Output of a DFT surrogate for known or invented materials.

R-3m SmSI(0001) on P63/mmc InGaO3(0001) / ML-r2SCAN+rVV10 with HSE06 band edges (remark: 4f levels left out) / valence band lineup (SmSI measured from InGaO$_{3}$) 1.42 eV
P63mc AlN(10-10) on I41/a HfSnO4(001) / ML-r2SCAN+rVV10 with HSE06 band edges / valence band lineup (AlN measured from HfSnO$_{4}$) 1.55 eV